Approximate values from a learned model for materials that may not exist:

Compound, Symmetry, Functional, Remark, Result
SbCr3(BO3)4, R32, ML-r2SCAN+U and HSE06, -, largest longitudinal d 2.5 pC/N
amorphous Fe55Li24B21, -, ML-r²SCAN, a learned potential made the glass, mean coordination 11.5
Ca8La4Bi15Au6, "R3m, no. 160", ML-r2SCAN+rVV10, -, interband ε2 (1.25 eV) 16.4
TiFe12Ir7Pd4, "P63/mmc, no. 194", ML-r²SCAN, -, cohesive energy 5.50 eV/atom